{"formula": "HfCoNiB₂PO₁₀", "sg": "Pnn2, #34", "xc": "ML-r²SCAN+U", "effective mass of electrons [m0]": 22}
{"formula": "C₁₆H₁₈ClNO", "sg": "P1̄, #2", "xc": "ML-r²SCAN+rVV10", "effective mass of electrons [m0]": 7}
{"formula": "ZrWO₅", "sg": "P1̄, #2", "xc": "ML-r²SCAN", "effective mass of electrons [m0]": 1.5}
{"formula": "KAgSrCl₄", "sg": "P2₁/m, #11", "xc": "ML-r²SCAN+rVV10", "effective mass of electrons [m0]": 0.5}
{"formula": "C10H20N2O6", "sg": "P21/c", "xc": "ML-r²SCAN+rVV10, without spin-orbit coupling, over all directions", "effective mass of electrons [m0]": 7}
{"formula": "LaAg₄Ir₃S₈", "sg": "P6₃mc, #186", "xc": "ML-r²SCAN", "effective mass of electrons [m0]": 0.6}
{"formula": "PbMn(AsO₄)₂", "sg": "C2/m, #12", "xc": "ML-r²SCAN+U", "effective mass of electrons [m0]": 6}
{"formula": "CsCeAuSe₃", "sg": "Cmcm, #63", "xc": "ML-r²SCAN+rVV10", "effective mass of electrons [m0]": 34}
{"formula": "Zn₃SnTe₁₉Ru₆Pb₃", "sg": "P1̄, #2", "xc": "ML-r²SCAN+rVV10", "effective mass of electrons [m0]": 1.0}
{"formula": "Cu₂MgSiSeS₃", "sg": "Cm, #8", "xc": "ML-r²SCAN", "effective mass of electrons [m0]": 0.27}
{"formula": "Li₅Co₃O₈", "sg": "I4/m, #87", "xc": "ML-r²SCAN+U", "effective mass of electrons [m0]": 4}
{"formula": "C₇H₅MnNO₅", "sg": "P1̄, #2", "xc": "ML-r²SCAN+rVV10", "effective mass of electrons [m0]": 6}
{"formula": "K₇GdBe₇PoI₂₂", "sg": "P4mm, #99", "xc": "ML-r²SCAN+rVV10", "effective mass of electrons [m0]": 14}
{"formula": "CsAg₂TaS₄", "sg": "R3̄m, #166", "xc": "ML-r²SCAN+rVV10", "effective mass of electrons [m0]": 1.8}
{"formula": "AgCuFeCrO₄", "sg": "Cm, #8", "xc": "ML-r²SCAN+U", "effective mass of electrons [m0]": 2.6}
{"formula": "C8H5IO6", "sg": "C2/c", "xc": "ML-r²SCAN+rVV10", "effective mass of electrons [m0]": 5}